amorphous In<sub>0.7</sub>P<sub>0.3</sub>O<sub>1.8</sub>/InAs gate stack by ML-r2SCAN with hybrid band edges (remark: a learned potential made the glass; this method failed a lab check) => conduction-band edge of the insulator above that of the semiconductor 1.4 eV
amorphous Ta<sub>0.8</sub>Sm<sub>0.2</sub>O<sub>2.3</sub>/4H-SiC gate stack by ML-r2SCAN with hybrid band edges (remark: a learned potential made the glass; this method failed a lab check; 4f levels left out) => conduction-band edge of the insulator above that of the semiconductor 0.3 eV
amorphous ZrO<sub>1.45</sub>N<sub>0.36</sub>/InAs gate stack by ML-r2SCAN with hybrid band edges (remark: a learned potential made the glass; this method failed a lab check) => conduction-band edge of the insulator above that of the semiconductor 2.4 eV
amorphous Si0.7Hf0.3O1.71N0.19 on Si by ML-r2SCAN with hybrid band edges (remark: a learned potential made the glass; this method failed a lab check) => conduction-band edge of the insulator above that of the semiconductor 2.2 eV